Approximate values from a learned model (not simulated directly)

ML-r2SCAN+U gives Rb2CuSi3O9 [P-1] a shear modulus of 23 GPa.

ML-r2SCAN+U gives LiIn(PO₄)(OH) [P1̄, #2] a shear modulus of 45 GPa.

ML-r2SCAN+rVV10 predicts that Be2Sn2SbP3 [C2] has a shear modulus of 50 GPa.

ML-r2SCAN+D4 predicts that Ge₂V₂Te₆ [P2₁/c, #14] has a shear modulus of 15 GPa.

ML-r2SCAN predicts that Na₃YI₂Br₄ [P2₁/c, #14] has a shear modulus of 8 GPa.

ML-r2SCAN predicts that K2La6ZrO12 [Cmmm] has a shear modulus of 38 GPa.

ML-PBEsol predicts that GaMo3N5 [Pna21] has a shear modulus of 129 GPa.

ML-r2SCAN predicts that the Au-Nb-Ga compound Au₂NbGa [P4/mmm, #123] has a shear modulus of 43 GPa.

ML-r2SCAN predicts that calcium scandium niobium selenide (Ca₉Sc₃Nb₃Se₁₄) [Immm, #71] has a shear modulus of 42 GPa.

ML-r2SCAN gives PYZn₁₀ [Pmmm, #47] a shear modulus of 49 GPa.

ML-r2SCAN predicts that Sr2AuSi3 [Fmmm] has a shear modulus of 52 GPa.

ML-r2SCAN predicts that Ca₉Ti₄Mn₂Ge₆Pd₁₂ [R3, #146] has a shear modulus of 36 GPa.